Q: What does ML-r²SCAN+rVV10 give for a stack of two Mg2Ga2Te5 monolayers (remark: this method failed a lab check)?
A: The separation work is 0.245 J/m^2.

Q: What does ML-r²SCAN+rVV10 give for bilayer CuCN2H3 (remark: this method failed a lab check)?
A: The separation work is 0.352 J/m^2.

Task: estimate the ML-r²SCAN+rVV10 result for a stack of two TaGaSe3 monolayers (remark: this method failed a lab check).
Answer: separation work 0.303 J/m^2

Q: What does ML-r²SCAN+rVV10 give for bilayer CrCu2S4 (remark: this method failed a lab check)?
A: The separation work is 0.321 J/m^2.

Task: estimate the ML-r²SCAN+rVV10 result for bilayer CrPSe4 (remark: this method failed a lab check).
Answer: separation work 0.266 J/m^2

Task: estimate the ML-r²SCAN+rVV10 result for a stack of two AlGeTe monolayers (remark: this method failed a lab check).
Answer: separation work 0.241 J/m^2

Q: What does ML-r²SCAN+rVV10 give for a stack of two PbSb2S4 monolayers (remark: this method failed a lab check)?
A: The separation work is 0.290 J/m^2.

Q: What does ML-r²SCAN+rVV10 give for 2L-HfNI (SG 59) (remark: this method failed a lab check)?
A: The separation work is 0.277 J/m^2.

Q: What does ML-r²SCAN+rVV10 give for a stack of two ZrGeTe4 monolayers (remark: this method failed a lab check)?
A: The separation work is 0.347 J/m^2.

Q: What does ML-r²SCAN+rVV10 give for a stack of two ZrTeSe monolayers (remark: this method failed a lab check)?
A: The separation work is 0.295 J/m^2.

Task: estimate the ML-r²SCAN+rVV10 result for a stack of two ScHCl monolayers (remark: this method failed a lab check).
Answer: separation work 0.232 J/m^2

Q: What does ML-r²SCAN+rVV10 give for bilayer MgPTe3 (remark: this method failed a lab check)?
A: The separation work is 0.247 J/m^2.

Task: estimate the ML-r²SCAN+rVV10 result for a stack of two TaCoTe3 monolayers (remark: this method failed a lab check).
Answer: separation work 0.339 J/m^2

Task: estimate the ML-r²SCAN+rVV10 result for 2L-CuBiP2Se6 (SG 148) (remark: this method failed a lab check).
Answer: separation work 0.271 J/m^2

Task: estimate the ML-r²SCAN+rVV10 result for a stack of two Pb3As2Te6 monolayers (remark: this method failed a lab check).
Answer: separation work 0.349 J/m^2

Q: What does ML-r²SCAN+rVV10 give for bilayer FeCl2 (remark: this method failed a lab check)?
A: The separation work is 0.207 J/m^2.

Task: estimate the ML-r²SCAN+rVV10 result for bilayer Hf5Bi2Te4 (remark: this method failed a lab check).
Answer: separation work 0.397 J/m^2

Task: estimate the ML-r²SCAN+rVV10 result for a stack of two GaGeS monolayers (remark: this method failed a lab check).
Answer: separation work 0.253 J/m^2

Q: What does ML-r²SCAN+rVV10 give for bilayer Bi2Te2S (remark: this method failed a lab check)?
A: The separation work is 0.289 J/m^2.

Q: What does ML-r²SCAN+rVV10 give for bilayer Nb2AgF12 (remark: this method failed a lab check)?
A: The separation work is 0.255 J/m^2.

Task: estimate the ML-r²SCAN+rVV10 result for a stack of two La2ClI2 monolayers (remark: this method failed a lab check).
Answer: separation work 0.210 J/m^2

Task: estimate the ML-r²SCAN+rVV10 result for a stack of two BiCl3 monolayers (remark: this method failed a lab check).
Answer: separation work 0.192 J/m^2

Task: estimate the ML-r²SCAN+rVV10 result for a stack of two ScPSe4 monolayers (remark: this method failed a lab check).
Answer: separation work 0.249 J/m^2

Q: What does ML-r²SCAN+rVV10 give for a stack of two MnS2 monolayers (remark: this method failed a lab check)?
A: The separation work is 0.301 J/m^2.